amorphous Co77Al14Si9 oxide / ML-r²SCAN+rVV10 (remark: a learned potential made the glass) / density ρ: 4.83 g/cm3
amorphous Zn78Ge22 oxide / ML-r²SCAN+rVV10 (remark: a learned potential made the glass) / density ρ: 5.23 g/cm3
glassy Co<sub>71</sub>Ca<sub>17</sub>In<sub>12</sub> (at.%) / ML-r²SCAN (remark: a learned potential made the glass) / density ρ: 6.54 g/cm3
(B<sub>2</sub>O<sub>3</sub>)<sub>0.605</sub>(P<sub>2</sub>O<sub>5</sub>)<sub>0.149</sub>(CaO)<sub>0.246</sub> glass / ML-r²SCAN+rVV10 (remark: a learned potential made the glass) / density ρ: 2.31 g/cm3
Ga<sub>2</sub>O<sub>3</sub>–SiO<sub>2</sub>–ZnO glass (70.9 mol% Ga<sub>2</sub>O<sub>3</sub>, 15.4 mol% SiO<sub>2</sub>, 13.7 mol% ZnO) / ML-r²SCAN+rVV10 (remark: a learned potential made the glass) / density ρ: 4.92 g/cm3
(SnO<sub>2</sub>)<sub>0.65</sub>(MgO)<sub>0.35</sub> glass / ML-r²SCAN+rVV10 (remark: a learned potential made the glass) / density ρ: 5.71 g/cm3
(SiO<sub>2</sub>)<sub>0.621</sub>(La<sub>2</sub>O<sub>3</sub>)<sub>0.234</sub>(In<sub>2</sub>O<sub>3</sub>)<sub>0.145</sub> glass / ML-r²SCAN+rVV10 (remark: a learned potential made the glass) / density ρ: 4.82 g/cm3
amorphous Sn45Si28Zr19Nb8 oxide / ML-r²SCAN+rVV10 (remark: a learned potential made the glass) / density ρ: 4.95 g/cm3
Ga<sub>13</sub>Sb<sub>50</sub>Te<sub>11</sub>Se<sub>26</sub> glass (at.%) / ML-r²SCAN+rVV10 (remark: a learned potential made the glass) / density ρ: 5.64 g/cm3
amorphous Mo94Al6 oxide / ML-r²SCAN+rVV10 (remark: a learned potential made the glass) / density ρ: 4.51 g/cm3
Al<sub>0.61</sub>Si<sub>0.22</sub>Y<sub>0.17</sub>O<sub>0.94</sub>N<sub>0.44</sub> glass / ML-r²SCAN+rVV10 (remark: a learned potential made the glass) / density ρ: 3.47 g/cm3
Ge<sub>4</sub>Sb<sub>3</sub>Se<sub>93</sub> glass (at.%) / ML-r²SCAN+rVV10 (remark: a learned potential made the glass) / density ρ: 4.27 g/cm3
Ga<sub>35</sub>Se<sub>20</sub>S<sub>45</sub> glass (at.%) / ML-r²SCAN+rVV10 (remark: a learned potential made the glass) / density ρ: 3.70 g/cm3
(La<sub>2</sub>O<sub>3</sub>)<sub>0.342</sub>(PbO)<sub>0.51</sub>(ZrO<sub>2</sub>)<sub>0.148</sub> glass / ML-r²SCAN+rVV10 (remark: a learned potential made the glass) / density ρ: 6.90 g/cm3
glassy Sr<sub>81</sub>Ga<sub>19</sub> (at.%) / ML-r²SCAN (remark: a learned potential made the glass) / density ρ: 3.35 g/cm3
(In<sub>2</sub>O<sub>3</sub>)<sub>0.389</sub>(SrO)<sub>0.611</sub> glass / ML-r²SCAN+rVV10 (remark: a learned potential made the glass) / density ρ: 5.71 g/cm3